Machine-learning estimates, not calculations

* P63/mmc NiSb(10-10) on R-3m NaLuS2(0001): surrogate r2SCAN+rVV10 (remark: this method failed a lab check: work of separation) work of separation 0.43 J/m2
* interface between Mg (0001) and Ta-terminated TaB2 (0001): surrogate r2SCAN+rVV10 (remark: this method has passed no lab check, and failed one on pairs that react) work of separation 3.02 J/m2
* orthorhombic CoGe2 (201)/hexagonal Sc5Si3 (10-10): surrogate r2SCAN+rVV10 work of separation 2.91 J/m2
* Sb(0001) on YAlO3(001) (orthorhombic perovskite structure): surrogate r2SCAN+rVV10 (remark: this method failed a lab check: a work of adhesion's change between two substrates) work of separation 0.43 J/m2